Neural-network predictions for possibly hypothetical materials.

ML-r²SCAN predicts that CsAuPo [Pmma] has a r²SCAN energy gap without spin-orbit interaction of 1.21 eV.

ML-r²SCAN predicts that Ba4AsSbO8 [#65] has a r²SCAN energy gap without spin-orbit interaction of 2.18 eV.

ML-r²SCAN gives C10H15Ti5O2 [#2] a r²SCAN energy gap without spin-orbit interaction of 0.82 eV.

ML-r²SCAN gives La3Y3Be4TeSe12 [#205] a r²SCAN energy gap without spin-orbit interaction of 1.96 eV.

ML-r²SCAN gives In2HfI4Br2 [#12] a r²SCAN energy gap without spin-orbit interaction of 2.17 eV.

ML-r²SCAN gives C12H13Cl3O [#4] a r²SCAN energy gap without spin-orbit interaction of 3.69 eV.

ML-r²SCAN predicts that C14H14N2O4Zn [#2] has a r²SCAN energy gap without spin-orbit interaction of 3.05 eV.

ML-r²SCAN gives lithium magnesium scandium selenide (LiMg2ScSe4) [#10] a r²SCAN energy gap without spin-orbit interaction of 1.41 eV.

ML-r²SCAN gives RbCr2InP4O14 [#62] a r²SCAN energy gap without spin-orbit interaction of 2.45 eV.

ML-r²SCAN gives Ca3Al3NbSi2O14 [#150] a r²SCAN energy gap without spin-orbit interaction of 4.47 eV.

ML-r²SCAN predicts that N12H20 [#144] has a r²SCAN energy gap without spin-orbit interaction of 4.57 eV.

ML-r²SCAN gives S9H10InF3N3Se [#4] a r²SCAN energy gap without spin-orbit interaction of 2.01 eV.